ML estimates for known or invented materials (not first-principles results).

[ML-r2SCAN+rVV10] a-Si–N–H (31 at.% Si, 13 at.% N and 56 at.% H, mass density 1.859 g cm⁻³) (remark: a learned potential made the glass): elastic modulus = 45.9 GPa